Estimated by a model fitted to DFT

Crystal & Case & Functional & Remark & -3/-5 charge-state transition energy above the VBM [eV] \\
\hline
monoclinic HfO2 & nearest-neighbor pair of a Na atom occupying a Hf site and Ba at a Hf site & ML-predicted HSE06 & shallow levels aren't counted & 2.68 \\